# Estimates from a network trained on simulations for real and hypothetical materials

Within ML-r2SCAN+rVV10 with HSE06 band edges, cubic ZnS(110) on SrMoO4(001) is found to have a VBO (ZnS − SrMoO4) of 2.43 eV.
GaP(100) on MnO2(110) was studied in ML-r2SCAN+rVV10 with HSE06 band edges, where its VBO (GaP − MnO2) equals 0.93 eV.
Within ML-r2SCAN+rVV10 with HSE06 band edges, FeSe2(001) on Sc4C3(100) is found to have a VBO (FeSe2 − Sc4C3) of -0.65 eV.
Within ML-r2SCAN+rVV10 with HSE06 band edges, As2Se3(010) on Si(111), fit 4 is found to have a VBO (As2Se3 − Si) of -0.43 eV.
Within ML-r2SCAN+rVV10 with HSE06 band edges, InPO4(011) on In2S3(001) is found to have a VBO (InPO4 − In2S3) of -1.65 eV.
MgBr2(0001) on BaSnO3(100) was studied in ML-r2SCAN+rVV10 with HSE06 band edges, where its VBO (MgBr2 − BaSnO3) equals -1.38 eV.
Within ML-r2SCAN+rVV10 with HSE06 band edges, R-3m LiRhO2(10-14) on R-3c Al2O3(01-12), fit 2 is found to have a VBO (LiRhO2 − Al2O3) of 1.87 eV.
InGaAs2(112) [zincblende (110)] on TlCl(110) was studied in ML-r2SCAN+rVV10 with HSE06 band edges, where its VBO (InGaAs2 − TlCl) equals 1.96 eV.